Estimates for ideal, clean interfaces

Crystal & Functional & Remark & Result \\
\hline
ruthenium (0001)/rhombohedral trifluoride-structured aluminum fluoride (01−12) & estimated r2SCAN+rVV10 & this method failed a lab check: a work of adhesion's change between two substrates & interfacial cleavage energy 0.4 J m-2 \\
trititanium aluminide (10-10) covered by ditantalum nitride (11-2-1) & estimated r2SCAN+rVV10 & - & work of separation (WoS) 4.5 J m-2 \\
niobium-tin (111) covered by magnesium (0001) & estimated r2SCAN+rVV10 & - & work of separation (WoS) 2 J m-2 \\
cadmium diphosphide (010) covered by platinum(II) sulfide (101) & estimated r2SCAN+rVV10 & - & work of separation (WoS) 0.7 J m-2 \\
LaRh$_2$ (100) covered by thorium monoselenide (100) & estimated r2SCAN+rVV10 & - & work of separation (WoS) 2.7 J m-2 \\
P6/mmm HfB2(0001) on Cmcm Y3Ge4(001) & estimated r2SCAN+rVV10 & - & work of separation (WoS) 3.7 J m-2 \\
Pm-3m TmAu(100) on Fd-3m LaRh2(100) & estimated r2SCAN+rVV10 & - & work of separation (WoS) 3.2 J m-2 \\
rhombohedral copper aluminum oxide (11-20) covered by magnesium bismuthate (100) & estimated r2SCAN+rVV10 & - & work of separation (WoS) 1.7 J m-2 \\